According to ML-r2SCAN meta-GGA, amorphous aluminum silicon boron oxynitride (Al0.61Si0.32B0.07O0.664N0.664) (remark: a learned potential made the glass) has a static relative permittivity ε_r of 9.

According to ML-r2SCAN meta-GGA, a-Ge0.7Zn0.25Ga0.05O1.72 (remark: a learned potential made the glass) has a static relative permittivity ε_r of 8.

According to ML-r2SCAN meta-GGA, amorphous In62Zn25Co13 oxide (remark: a learned potential made the glass) has a static relative permittivity ε_r of 15.

At the ML-r2SCAN meta-GGA level, amorphous N59Ge25Ta16 oxide (remark: a learned potential made the glass) shows a static relative permittivity ε_r of 9.

According to ML-r2SCAN meta-GGA, a-Hf0.41Ta0.22Al0.21Y0.16O1.93 (remark: a learned potential made the glass) has a static relative permittivity ε_r of 17.

According to ML-r2SCAN meta-GGA, amorphous Se33Mg32Zn21Ca14 oxide (remark: a learned potential made the glass) has a static relative permittivity ε_r of 10.

According to ML-r2SCAN meta-GGA, amorphous Hf51La27Sc22 oxynitride with 24% N (remark: a learned potential made the glass) has a static relative permittivity ε_r of 23.

According to ML-r2SCAN meta-GGA, a-SiCNH (atomic ratio Si:C:N:H = 46:25:15:14, density 2.690 g/cm³) (remark: a learned potential made the glass) has a static relative permittivity ε_r of 10.

According to ML-r2SCAN meta-GGA, amorphous Al77Hf23 oxynitride with 74% N (remark: a learned potential made the glass) has a static relative permittivity ε_r of 13.

At the ML-r2SCAN meta-GGA level, amorphous silicon aluminum tantalum oxynitride (Si0.66Al0.27Ta0.07O0.619N0.854) (remark: a learned potential made the glass) shows a static relative permittivity ε_r of 9.

According to ML-r2SCAN meta-GGA, a-Zr0.51La0.28Ge0.21O1.86 (remark: a learned potential made the glass) has a static relative permittivity ε_r of 20.

According to ML-r2SCAN meta-GGA, a-Si0.41In0.4Ge0.19O1.8 (remark: a learned potential made the glass) has a static relative permittivity ε_r of 9.

At the ML-r2SCAN meta-GGA level, a-La0.55Si0.18Zr0.16P0.11O1.78 (remark: a learned potential made the glass) shows a static relative permittivity ε_r of 18.

According to ML-r2SCAN meta-GGA, a-Sn₅As₁₄Te₁₁Se₇₀ (remark: a learned potential made the glass) has a static relative permittivity ε_r of 13.

At the ML-r2SCAN meta-GGA level, a-Se0.72Te0.19K0.09 (remark: a learned potential made the glass) shows a static relative permittivity ε_r of 15.

At the ML-r2SCAN meta-GGA level, amorphous Ta72Ti20La8 oxide (remark: a learned potential made the glass) shows a static relative permittivity ε_r of 21.

At the ML-r2SCAN meta-GGA level, amorphous Si72Ag28 oxide (remark: a learned potential made the glass) shows a static relative permittivity ε_r of 6.2.

According to ML-r2SCAN meta-GGA, amorphous Ga14S20Te37Se29 (remark: a learned potential made the glass) has a static relative permittivity ε_r of 21.

According to ML-r2SCAN meta-GGA, amorphous Co59H18Si23 at 2.037 g/cm³ (remark: a learned potential made the glass) has a static relative permittivity ε_r of 15.

At the ML-r2SCAN meta-GGA level, amorphous niobium lutetium oxynitride (Nb0.87Lu0.13O1.936N0.289) (remark: a learned potential made the glass) shows a static relative permittivity ε_r of 25.

At the ML-r2SCAN meta-GGA level, a-P0.4B0.22Y0.21Al0.17O1.9 (remark: a learned potential made the glass) shows a static relative permittivity ε_r of 6.8.

According to ML-r2SCAN meta-GGA, a-Se0.41S0.34Ge0.25 (remark: a learned potential made the glass) has a static relative permittivity ε_r of 6.5.

According to ML-r2SCAN meta-GGA, amorphous Al70Sr18La12 oxynitride with 37% N (remark: a learned potential made the glass) has a static relative permittivity ε_r of 12.

At the ML-r2SCAN meta-GGA level, amorphous Mo70B30 oxynitride with 44% N (remark: a learned potential made the glass) shows a static relative permittivity ε_r of 17.

At the ML-r2SCAN meta-GGA level, amorphous Sn63Ge19Si9Al9 oxide (remark: a learned potential made the glass) shows a static relative permittivity ε_r of 12.

At the ML-r2SCAN meta-GGA level, amorphous Hf63Al37 oxynitride with 40% N (remark: a learned potential made the glass) shows a static relative permittivity ε_r of 19.

According to ML-r2SCAN meta-GGA, a-Se0.87C0.13 (remark: a learned potential made the glass) has a static relative permittivity ε_r of 8.

According to ML-r2SCAN meta-GGA, a-Ti0.44Hf0.24Al0.17Y0.15O1.84 (remark: a learned potential made the glass) has a static relative permittivity ε_r of 21.

At the ML-r2SCAN meta-GGA level, a-Hf0.77Al0.23Ox (remark: a learned potential made the glass) shows a static relative permittivity ε_r of 17.

According to ML-r2SCAN meta-GGA, amorphous Ca46Al28Si26 oxide (remark: a learned potential made the glass) has a static relative permittivity ε_r of 9.

At the ML-r2SCAN meta-GGA level, amorphous Si54Na30Sr12Al4 oxide (remark: a learned potential made the glass) shows a static relative permittivity ε_r of 6.5.

According to ML-r2SCAN meta-GGA, amorphous Zr48Ni22La17P13 oxide (remark: a learned potential made the glass) has a static relative permittivity ε_r of 19.